Learned estimates of DFT results for possibly hypothetical materials (not simulated directly):

| Compound | Space group | System | Method | Remark | Result |
|---|---|---|---|---|---|
| Rb3Bi(VO4)2 | P-3m1 | - | ML-r2SCAN | - | formation energy from the elements -2.29 eV per atom |
| CaMn2F6 | Ibam | - | ML-HSE06 | - | high-frequency dielectric constant ε<sub>∞</sub> 2.17 |
| CoC5H5O4NS·3H2O | P21 | - | ML-HSE06 | - | estimated band gap 4.42 eV |
| a-S<sub>0.68</sub>Ge<sub>0.23</sub>As<sub>0.09</sub> | - | - | ML-HSE06 | a learned potential made the glass | estimated electronic gap not counting tail states 3.10 eV |
| (100) AlMg<sub>15</sub>O<sub>8</sub>Se<sub>8</sub> surface | Cm, no. 8 | - | ML-r2SCAN | - | surface energy 0.62 J m-2 |
| crystalline OsW/a-HfO<sub>2</sub>, with 7 O/nm² at the interface | - | - | ML-r2SCAN | a learned potential made the glass; this method failed a lab check | effective work function 5.02 eV |
| NbO<sub>4</sub>Sc | I4<sub>1</sub>/a, no. 88 | niobium-on-scandium antisite (NbSc) | ML-r2SCAN with HSE06 band edges | further charges may be stable | E(0/+1) - E<sub>VBM</sub> 4.17 eV |
| Li4SnS4 | I-42m | (001) surface | ML-r2SCAN | - | E<sub>vac</sub> − E<sub>VBM</sub> 5.72 eV |